Estimated by a model fitted to DFT

A single Y atom replacing Hf next to a single P atom replacing Hf in monoclinic HfO2 (P21/c) was studied in surrogate HSE06, where its binding energy of the neutral pair equals 4.37 eV. A nearest-neighbor pair of substitutional bismuth on the silicon sublattice and a Be_Si substitution in 3C-SiC was studied in surrogate HSE06, where its energy gain upon Be_Si(0) + Bi_Si(+1) → Be_Si–Bi_Si(+1) equals 0.26 eV.